Estimated by a model fitted to DFT

{"formula": "A-type La2O3", "case": "nitrogen substitutional on oxygen next to a rhenium substitutional on lanthanum", "xc": "estimated HSE06", "binding energy (positive if they attract) (between neutral defects) [eV]": 2.47}
{"formula": "InGaZnO4", "sg": "P2/m", "case": "silver substitutional on gallium next to a titanium substitutional on gallium, an ordered alloy", "xc": "ML-predicted HSE06", "binding energy (positive if they attract) (between neutral defects) [eV]": 2.69}
{"formula": "alpha-Al2O3", "sg": "R-3c", "case": "phosphorus substitutional on aluminum next to an yttrium substitutional on aluminum", "xc": "ML-estimated HSE06", "binding energy (positive if they attract) (P_Al(-2) + Y_Al(0) → P_Al–Y_Al(-2)) [eV]": 0.64}
{"formula": "rutile GeO2", "sg": "P4_2/mnm", "case": "strontium substitutional on germanium next to a vacant germanium site", "xc": "ML-HSE06", "binding energy (positive if they attract) (Fermi level at the conduction band's bottom) [eV]": -1.42}
{"formula": "MgO", "sg": "Fm-3m", "case": "vacant magnesium site next to interstitial copper", "xc": "ML-estimated HSE06", "binding energy (positive if they attract) (between neutral defects) [eV]": 10.16}
{"formula": "rhombohedral LaAlO3", "sg": "R-3c", "case": "rhenium substitutional on lanthanum next to a tin substitutional on lanthanum", "xc": "ML-predicted HSE06", "binding energy (positive if they attract) (Fermi level at the valence band's top) [eV]": -0.02}
{"formula": "zinc-blende GaAs", "case": "tantalum substitutional on gallium next to interstitial hydrogen", "xc": "ML-predicted HSE06", "binding energy (positive if they attract) (Ta_Ga(+1) + H_i(-1) → Ta_Ga–H_i(0)) [eV]": 0.93}
{"formula": "4H-SiC", "sg": "P63mc", "case": "Bi on Si's site next to O on C's site", "xc": "estimated HSE06", "binding energy (positive if they attract) (Bi_Si(+1) + O_C(+2) → Bi_Si–O_C(+3)) [eV]": -0.92}
{"formula": "ceria (CeO2)", "case": "germanium substitutional on cerium next to an indium substitutional on cerium", "xc": "ML-estimated HSE06", "binding energy (positive if they attract) (Ge_Ce(-2) + In_Ce(-1) → Ge_Ce–In_Ce(-3)) [eV]": 0.05}
{"formula": "α-quartz SiO2", "sg": "P3_221", "case": "sodium substitutional on silicon next to interstitial copper", "xc": "estimated HSE06", "binding energy (positive if they attract) (Na_Si(-1) + Cu_i(+1) → Na_Si–Cu_i(0)) [eV]": 3.19}
{"formula": "bixbyite In2O3", "sg": "Ia-3", "case": "strontium substitutional on indium next to a zirconium substitutional on indium", "xc": "ML-HSE06", "binding energy (positive if they attract) (Fermi level at the conduction band's bottom) [eV]": 0.54}
{"formula": "wurtzite GaN", "sg": "P6_3mc", "case": "magnesium substitutional on gallium next to interstitial iron", "xc": "ML-estimated HSE06", "binding energy (positive if they attract) (Fermi level at the conduction band's bottom) [eV]": 0.32}
{"formula": "wurtzite ZnO", "sg": "P6_3mc", "case": "tin substitutional on zinc next to interstitial manganese", "xc": "surrogate HSE06", "binding energy (positive if they attract) (Sn_Zn(+2) + Mn_i(+1) → Sn_Zn–Mn_i(+3)) [eV]": -0.94}
{"formula": "ordered Hf0.5Zr0.5O2", "sg": "Pc", "case": "magnesium substitutional on zirconium next to a vacant zirconium site, an ordered alloy", "xc": "ML-predicted HSE06", "binding energy (positive if they attract) (Mg_Zr(-2) + v_Zr(-2) → Mg_Zr–v_Zr(-4)) [eV]": 0.09}
{"formula": "zinc-blende InP", "case": "oxygen substitutional on phosphorus next to a rhenium substitutional on indium", "xc": "ML-estimated HSE06", "binding energy (positive if they attract) (O_P(0) + Re_In(0) → O_P–Re_In(0)) [eV]": 0.61}
{"formula": "CuAu-I ordered InGaAs2", "sg": "P-4m2", "case": "Br on As's site next to Hf on Ga's site, an ordered alloy", "xc": "ML-HSE06", "binding energy (positive if they attract) (between neutral defects) [eV]": -0.09}